Properties predicted by machine learning for real and hypothetical materials (not first-principles results):

formula & theory & result \\
\hline
junction between In$_{x}$Ga$_{1-x}$As (x = 0.8125) and In$_{0.1875}$Al$_{0.6875}$Ga$_{0.125}$As, coherently strained to (110)-oriented InP & ML-HSE06+SOC & estimated energy gap of In$_{0.8125}$Ga$_{0.1875}$As 0.441 eV \\
junction between In$_{x}$Ga$_{1-x}$Sb (x = 0.3125) and Zn$_{x}$Mg$_{1-x}$Se (x = 0.125), coherently strained to (110)-oriented In$_{0.32}$Ga$_{0.68}$As & ML-HSE06+SOC & estimated energy gap of In$_{0.3125}$Ga$_{0.6875}$Sb 0.273 eV \\
junction between ZnS$_{1-x}$Te$_{x}$ (x = 0.3125) and InP, coherently strained to (001)-oriented In$_{0.125}$Al$_{0.875}$As & ML-HSE06+SOC & estimated energy gap of ZnS$_{0.6875}$Te$_{0.3125}$ 1.95 eV \\
junction between GaP and GaAs$_{1-x}$Sb$_{x}$ (x = 0.3125), coherently strained to (110)-oriented GaSb & ML-HSE06+SOC & estimated energy gap of GaP 0.290 eV \\
junction between In$_{0.5}$Al$_{0.5}$As$_{0.9375}$Sb$_{0.0625}$ and InAs, coherently strained to (001)-oriented GaSb & ML-HSE06+SOC & estimated energy gap of In$_{0.5}$Al$_{0.5}$As$_{0.9375}$Sb$_{0.0625}$ 0.86 eV \\
junction between In$_{0.1875}$Al$_{0.1875}$Ga$_{0.625}$As and Zn$_{0.6875}$Mg$_{0.3125}$S$_{0.5625}$Se$_{0.4375}$, coherently strained to (110)-oriented InP & ML-HSE06+SOC & estimated energy gap of In$_{0.1875}$Al$_{0.1875}$Ga$_{0.625}$As 0.83 eV \\
junction between In$_{x}$Al$_{1-x}$P (x = 0.3125) and In$_{0.0625}$Al$_{0.75}$Ga$_{0.1875}$As$_{0.5}$P$_{0.5}$, coherently strained to (001)-oriented GaAs & ML-HSE06+SOC & estimated energy gap of In$_{0.3125}$Al$_{0.6875}$P 2.10 eV \\
In0.125Ga0.875As0.125Sb0.875/In0.25Al0.4375Ga0.3125Sb on InAs(001) & ML-HSE06+SOC & estimated energy gap of In$_{0.125}$Ga$_{0.875}$As$_{0.125}$Sb$_{0.875}$ 0.407 eV \\
junction between In$_{x}$Ga$_{1-x}$P (x = 0.5) and Al$_{0.1875}$Ga$_{0.8125}$As$_{0.75}$P$_{0.25}$, coherently strained to (001)-oriented GaAs & ML-HSE06+SOC & estimated energy gap of In$_{0.5}$Ga$_{0.5}$P 1.95 eV \\
junction between In$_{x}$Ga$_{1-x}$As (x = 0.3125) and In$_{0.3125}$Al$_{0.5625}$Ga$_{0.125}$As, coherently strained to (001)-oriented In$_{0.3125}$Ga$_{0.6875}$P & ML-HSE06+SOC & estimated energy gap of In$_{0.3125}$Ga$_{0.6875}$As 0.91 eV \\
junction between CdS$_{0.375}$Se$_{0.5625}$Te$_{0.0625}$ and In$_{x}$Al$_{1-x}$As (x = 0.8125), coherently strained to (001)-oriented In$_{0.125}$Al$_{0.875}$Sb & ML-HSE06+SOC & estimated energy gap of CdS$_{0.375}$Se$_{0.5625}$Te$_{0.0625}$ 1.27 eV \\
junction between In$_{0.8125}$Al$_{0.1875}$As$_{0.1875}$P$_{0.8125}$ and Hg$_{0.1875}$Zn$_{0.8125}$S$_{0.0625}$Te$_{0.9375}$, coherently strained to (001)-oriented ZnTe & ML-HSE06+SOC & estimated energy gap of In$_{0.8125}$Al$_{0.1875}$As$_{0.1875}$P$_{0.8125}$ 1.17 eV \\
junction between AlAs$_{1-x}$P$_{x}$ (x = 0.6875) and AlP, coherently strained to (001)-oriented GaP & ML-HSE06+SOC & estimated energy gap of AlAs$_{0.3125}$P$_{0.6875}$ 1.94 eV \\
junction between In$_{0.875}$Ga$_{0.125}$As$_{0.4375}$P$_{0.5625}$ and Al$_{x}$Ga$_{1-x}$As (x = 0.875), coherently strained to (001)-oriented GaAs & ML-HSE06+SOC & estimated energy gap of In$_{0.875}$Ga$_{0.125}$As$_{0.4375}$P$_{0.5625}$ 0.98 eV \\
junction between In$_{x}$Ga$_{1-x}$As (x = 0.75) and In$_{0.1875}$Al$_{0.8125}$As$_{0.1875}$Sb$_{0.8125}$, coherently strained to (001)-oriented In$_{0.75}$Al$_{0.25}$As & ML-HSE06+SOC & estimated energy gap of In$_{0.75}$Ga$_{0.25}$As 0.394 eV \\
junction between Sn and Si$_{1-x}$Ge$_{x}$ (x = 0.59375), coherently strained to (001)-oriented Si & ML-HSE06+SOC & estimated energy gap of Sn 0.219 eV \\
junction between CdS$_{0.375}$Se$_{0.5625}$Te$_{0.0625}$ and In$_{0.1875}$Al$_{0.8125}$P$_{0.25}$Sb$_{0.75}$, coherently strained to (001)-oriented InAs & ML-HSE06+SOC & estimated energy gap of CdS$_{0.375}$Se$_{0.5625}$Te$_{0.0625}$ 1.40 eV \\
junction between In$_{0.25}$Al$_{0.5}$Ga$_{0.25}$N and Al$_{x}$Ga$_{1-x}$N (x = 0.0625), coherently strained to (0001)-oriented GaN & ML-HSE06+SOC & estimated energy gap of In$_{0.25}$Al$_{0.5}$Ga$_{0.25}$N 3.10 eV \\
In0.5Al0.3125Ga0.1875As/GaAs0.1875Sb0.8125 on InAs(001) & ML-HSE06+SOC & estimated energy gap of In$_{0.5}$Al$_{0.3125}$Ga$_{0.1875}$As 0.68 eV \\
junction between Al$_{0.875}$Ga$_{0.125}$P$_{0.1875}$Sb$_{0.8125}$ and MgS$_{0.5}$Se$_{0.25}$Te$_{0.25}$, coherently strained to (001)-oriented InP & ML-HSE06+SOC & estimated energy gap of Al$_{0.875}$Ga$_{0.125}$P$_{0.1875}$Sb$_{0.8125}$ 1.25 eV \\
In0.0625Ga0.9375Sb/In0.75Al0.25As on Al0.8125Ga0.1875Sb(001) & ML-HSE06+SOC & estimated energy gap of In$_{0.0625}$Ga$_{0.9375}$Sb 0.424 eV \\
junction between In$_{x}$Ga$_{1-x}$Sb (x = 0.1875) and InAs$_{1-x}$P$_{x}$ (x = 0.375), coherently strained to (001)-oriented In$_{0.3125}$Ga$_{0.6875}$Sb & ML-HSE06+SOC & estimated energy gap of In$_{0.1875}$Ga$_{0.8125}$Sb 0.297 eV \\
junction between GaAs$_{1-x}$Sb$_{x}$ (x = 0.625) and In$_{0.5}$Ga$_{0.5}$As$_{0.5625}$Sb$_{0.4375}$, coherently strained to (110)-oriented GaSb & ML-HSE06+SOC & estimated energy gap of GaAs$_{0.375}$Sb$_{0.625}$ 0.265 eV \\
junction between MgSe and Hg$_{0.375}$Mg$_{0.625}$S$_{0.8125}$Te$_{0.1875}$, coherently strained to (110)-oriented InP & ML-HSE06+SOC & estimated energy gap of MgSe 3.62 eV \\